Surrogate-model predictions

crystal  method  remark  W_sep [J/m2]
P63/m Si3N4(10-10) on R-3 BaSnF6(10-10)  estimated r2SCAN+rVV10  -  0.9
film of orthorhombic InGaN2 (100) [wurtzite (11-20)] on hexagonal ZnO (11-20)  estimated r2SCAN+rVV10  -  3.43
film of tetragonal TaAs (103) on tetragonal W5Si3 (100)  estimated r2SCAN+rVV10  -  2.3
film of cubic NbN (100) on cubic Rb3AuO (110)  estimated r2SCAN+rVV10  this method failed a lab check: work of separation  0.42
film of cubic CoSi2 (111) on trigonal BaMg2Bi2 (0001)  estimated r2SCAN+rVV10  this method failed a lab check: work of separation  1.24
film of orthorhombic V3B4 (001) on cubic CdS (110)  estimated r2SCAN+rVV10  this method failed a lab check: work of separation  2.04
film of orthorhombic Y4C5 (100) on tetragonal Co2B (110)  estimated r2SCAN+rVV10  -  2.58
Pnma Sr3SiO(010) on P21/c TaON(100)  estimated r2SCAN+rVV10  -  1.99
film of cubic YSe (100) on rock-salt TbAs (100)  estimated r2SCAN+rVV10  -  1.49
film of tetragonal MoO2 (101) on orthorhombic CsS (011)  estimated r2SCAN+rVV10  this method failed a lab check: work of separation  0.5
film of hexagonal Mg (10-10) on orthorhombic BaAu2P4 (001)  estimated r2SCAN+rVV10  this method failed a lab check: work of separation  1.69
film of β′-NbRu (111) on fluorite-type PtIn2 (110)  estimated r2SCAN+rVV10  -  3.13